Within ML-r2SCAN with HSE06's shift, amorphous Ti58Ge42 oxynitride with 37% N (remark: a learned potential made the glass; this method failed a lab check) is found to have a predicted Tauc gap of 3.19 eV.